Compound, Symmetry, System, Theory, Remark, Result
Ag (111)/Mg-terminated MgB₂ (0001) stack, -, -, ML-r2SCAN+rVV10, this method failed a lab check, work of interfacial separation per unit area 2.2 J m⁻²
InAsS, Pnma, -, ML-r2SCAN+rVV10, -, estimated E_gap 1.1 eV
c-BN (110) covered by NbS, -, -, ML-r2SCAN with HSE06 band edges, this method failed a lab check, electron injection barrier 3.1 eV
Sr3V2O8, R-3m, "neutral V vacancy, V-rich", ML-DFT (r2SCAN), -, energy of formation 13.1 eV